Surrogate-model predictions for real and hypothetical materials (not simulated directly):

1. tetragonal Au4NbZr5 [No. 123]: ML-r2SCAN interband ε2 (0.75 eV) 61
2. monoclinic Ca5Pt6Sc [No. 10]: ML-r2SCAN interband ε2 (0.75 eV) 38
3. tetragonal LaP3Ru4 [No. 123]: ML-r2SCAN interband ε2 (0.75 eV) 37
4. hexagonal Ir3Ta4 [No. 191]: ML-r2SCAN interband ε2 (0.75 eV) 54
5. monoclinic AuMgNi3 [No. 15]: ML-r2SCAN interband ε2 (0.75 eV) 49
6. orthorhombic Ag5Al2Y [No. 71]: ML-r2SCAN interband ε2 (0.75 eV) 54
7. Nb9Ni8B9Pt7 [I4/mmm]: ML-r2SCAN interband ε2 (0.75 eV) 56
8. orthorhombic Mg2OSnSr [No. 74]: ML-r2SCAN+rVV10 interband ε2 (0.75 eV) 3.7